# ML estimates for possibly hypothetical materials (not first-principles results)

formula  symmetry  functional  width of hyperbolic range [eV]
Pd-Ag-Zn compound Pd5Ag2Zn  I4/mmm  ML-r²SCAN  0.000